Estimates, from a fitted model

Table. ML-estimated modulus of rigidity [GPa].
Mn$_{3}$Al$_{2}$(GeO$_{4}$)$_{3}$ | 85
SrMn$_{2}$Te$_{4}$O$_{12}$ | 28.8
TaTiV | 40.0
Ta$_{4}$Ag$_{14}$S$_{17}$ | 10.0
Cu$_{2}$P$_{2}$MoO$_{10}$ | 36.7
Ge$_{3}$N$_{2}$O$_{3}$ | 57
Na3Ta9(OsO8)4 | 78
Ga$_{3}$Pd$_{2}$ | 46.1
Mg3As0.0298Sb0.9651Bi0.995Te0.01 | 15.0
SrAgHI$_{2}$ | 11.1
CaH$_{4}$TeO$_{6}$ | 28.2
Al$_{0.8}$Be$_{0.25}$Co$_{6.07}$Cl$_{0.88}$ | 60
Ce2CdSe2S2 | 24.0
CsF3Zn | 23.0
AlCdAsS | 29.1
Ba$_{0.42}$Ni$_{4}$Sb$_{5.11}$Sn$_{6.89}$ | 43.5
Mg(HSe)2 | 10.1
Zr$_{3}$SiC$_{2}$ | 123
Ti$_{3}$GeSi$_{2}$ | 95
sodium trifluorostannate | 11.7
C0.98Ti0.3Zr0.7 (Fm-3m) | 172
Tl$_{2}$SrGa$_{2}$O$_{7}$ | 36.9
Fe$_{2.925}$Ca$_{0.081}$Mg$_{0.069}$In$_{1.9}$Si$_{3}$O$_{11.5}$Se$_{0.5}$ | 62
VNbO4 | 82
Ti2SnSi | 64
Nb$_{2}$Cu$_{3}$Rh$_{4}$O$_{14}$ | 58
Cd2Ge | 25.9
Y$_{2}$ScF$_{9}$ | 43.1
diphosphorus trisulfide | 11.0
barium zirconium selenide | 27.0
LaReB$_{4}$ | 152
Er0.09Gd0.91VO4 | 48.2